LiHfRh4Ge2(112) surface in P4/mmm, No. 123 by ML-DFT-r2SCAN => work function 4.29 eV
amorphous Si98B2 oxynitride with 70% N by ML-r2SCAN with HSE06's shift (remark: a learned potential made the glass; this method failed a lab check) => estimated Tauc-plot optical bandgap 4.82 eV